Rough figures, taken from calculations and perturbed at random

Compound	Space group	Case	Functional	Remark	Neutral binding energy [eV]
monoclinic HfO2	P21/c	one N atom in place of a host O atom directly beside substitutional C on the O site	approximate HSE06	a level of C_O–N_O may be missing	3.11